Neural-network predictions for materials that may not exist (not calculations):

With ML-r2SCAN, we obtain for La6Mg5Al (Cmmm, No. 65) a G of 21.0 GPa.

Calculations on MgVO4 (Pnnm, No. 58) with ML-r2SCAN+U yield a G of 38.9 GPa.

With ML-r2SCAN, we obtain for BeAl4Te7 (C2, No. 5) a G of 21.5 GPa.

Calculations on In9H11C11N3Cl5 (Pna21) with ML-r2SCAN+rVV10 yield a G of 13.5 GPa.

Calculations on LaHfO2(AsO4) (Pbcn, No. 60) with ML-r2SCAN+rVV10 yield a G of 53 GPa.

With ML-r2SCAN, we obtain for Ba3Sr2LaMg18 (Amm2, No. 38) a G of 14.8 GPa.

With ML-r2SCAN, we obtain for In3C2 (I-4m2, No. 119) a G of 35.7 GPa.

With ML-r2SCAN, we obtain for CrVO2 (R-3m, No. 166) a G of 96 GPa.

With ML-PBEsol, we obtain for Ta21Ti4Fe7 (Im-3m) a G of 75 GPa.

Calculations on La7Zn2Ag5Ge6Pd3 (I-4m2, No. 119) with ML-r2SCAN yield a G of 34.5 GPa.

With ML-r2SCAN, we obtain for ZrTi2Te (Cmcm, No. 63) a G of 50 GPa.

With ML-r2SCAN, we obtain for Ca2AgGaTi4O12 (P-1, No. 2) a G of 53 GPa.